In solute in hcp Co at 450 K | ML-r²SCAN | free energy of grain boundary segregation: -0.6 eV
non-crystalline Se0.73Al0.27 | ML-HSE (remark: a learned potential made the glass) | predicted gap without tail states: 2.3 eV